| Formula | Symmetry | System | Theory | Remark | Result |
|---|---|---|---|---|---|
| Cs2RbGaF6(111) | Fm-3m, #225 | - | ML-r²SCAN | - | ionization energy 5.92 eV |
| ScGeSbO6 | P42nm, #102 | - | ML-r²SCAN | - | average linear thermal expansivity at room temperature 4.6 ×10⁻⁶ K⁻¹ |
| TaNbCr4 | F-43m | (100) surface | ML-r²SCAN | - | E_ad of F using r²SCAN -2.54 eV |
| cubic Ag(100)/monoclinic ZnSiO3(010) | - | - | ML-r2SCAN+rVV10 with HSE06 band edges | this method failed a lab check | E_c − E_F at the interface 1.90 eV |